Approximate values from a learned model (not calculations).

We ran ML-LDA on intermetallic ZrMnFe4 [F-43m, #216] and found that its cell volume per atom is 12 Å³ per atom.

When Rb2Sr2(CO3)3 [I213] is calculated with ML-r2SCAN, the maximum phonon wavenumber is 1536 1/cm.

When intermetallic Sc3MnAu [Fmmm, #69] is calculated with ML-r2SCAN, the largest magnetic moment from the spin density integrated over an atomic sphere is 3.4 Bohr magnetons.

We ran ML-r2SCAN+rVV10 on Mn2HgBeO5 [I-43m] and found that its largest atomic magnetic moment is 3.2 Bohr magnetons.

When the rubidium manganese sulfide Rb2Mn3S4 [Ibam, #72] is calculated with ML-r2SCAN+rVV10, the predicted slope of E_g versus the natural logarithm of volume is 2.1 eV.

We ran ML-r2SCAN on Ce2MnPt2RuAl2 [P-4m2, #115] and found that its slope of ln(magnetic moment) vs. ln(volume) is 0.6.

When La5B3S [I4/mcm, #140] is calculated with ML-r2SCAN, the shear wave velocity is 2.0 km/s.

When NaW2SbO8 [C2] is calculated with ML-r2SCAN+rVV10, the c-axis hole mass m_h,c is 3 m_0.

We ran ML-r2SCAN with HSE06 band edges on a Ti-site vacancy in PoTiO4 [P2/c, #13] (in the growth that favours it most) (remark: further charges may be stable) and found that its defect formation energy of the -1 charge state for E_F at the valence band edge is 6.4 eV.

We ran ML-r2SCAN on Ba2Ir2Au [Immm] and found that its electrical resistivity times electron MFP is 23 ×10⁻¹⁶ Ω m².

We ran ML-r2SCAN on intermetallic Mg2AgGaNi [P21/m, #11] and found that its C13 is 51 GPa.

We ran ML-r2SCAN on Ag2Al2TeSe3 [C2] (at 300 K) and found that its lattice contribution to the thermal conductivity with 100 nm grains is 0.6 W/m-K.